Crystal; Symmetry; Method; Mean imaginary part of the interband dielectric function from 800 to 2500 nm
CaPd6Bi; P-6m2; ML-DFT (r2SCAN); 46
Tb4ZnIn2; R-3m; ML-DFT (r2SCAN); 31
Al7Cu4Y3; C2/m, No. 12; ML-DFT (r2SCAN); 44
PTe8Ti3; Fddd, No. 70; ML-r2SCAN+rVV10; 19
AuNiSc2; P4/mmm, No. 123; ML-DFT (r2SCAN); 10
BaInMg2Pt; I4mm, No. 107; ML-DFT (r2SCAN); 34
Cu2Ge2HfY; P-3m1, No. 164; ML-DFT (r2SCAN); 20
ScGaGe2Ir3Ru8; P-62m; ML-DFT (r2SCAN); 62
Sb5Sm3V; P6_3/mcm, No. 193; ML-r2SCAN+rVV10; 24
Zr3Bi5Ge; Imma; ML-DFT (r2SCAN); 42
Pd3Pt4Al; P4/mmm; ML-DFT (r2SCAN); 57
MgAlNiIr; F-43m; ML-DFT (r2SCAN); 37
S8Sc7Se8Y7; I4/mmm, No. 139; ML-DFT (r2SCAN); 11
Mo4TaZr5; P4/mmm, No. 123; ML-DFT (r2SCAN); 41
AuPtSn; P2_1/c, No. 14; ML-DFT (r2SCAN); 46
Mn2Nb18Zn2AgF; P4/mmm; ML-DFT (r2SCAN); 67
As4Co3LaSc2; Pmmm, No. 47; ML-DFT (r2SCAN); 25
NbEr; Pmma; ML-r2SCAN+rVV10; 44
Ca2Cu4Ge3Mg; P-4m2, No. 115; ML-DFT (r2SCAN); 29
LaAgSb2; Cmcm; ML-DFT (r2SCAN); 15
InPtV6; Pm-3, No. 200; ML-DFT (r2SCAN); 54
Mg4OsRu15Ta4; P4/mmm, No. 123; ML-DFT (r2SCAN); 58
GaPdRhSn; F-43m, No. 216; ML-DFT (r2SCAN); 14
Ag2Au3Ga; P-1, No. 2; ML-DFT (r2SCAN); 47
S4Se4V5; P-1, No. 2; ML-DFT (r2SCAN); 12
ordered W0.8Mo0.2V; P4/mmm, No. 123; ML-DFT (r2SCAN); 28
Ag8Cu4Ga3Mg10Zn5; P3m1, No. 156; ML-DFT (r2SCAN); 47
Ag4Ba3La; P4/mmm, No. 123; ML-DFT (r2SCAN); 14
ScNb4VCu9Ir9; P4/mmm; ML-DFT (r2SCAN); 40
SrAl14FeSi9Ni12; R-3m; ML-DFT (r2SCAN); 30
MgPtTm; Pnma, No. 62; ML-DFT (r2SCAN); 40
Al12Cu2NiPd6Sr3; P4/mmm, No. 123; ML-DFT (r2SCAN); 38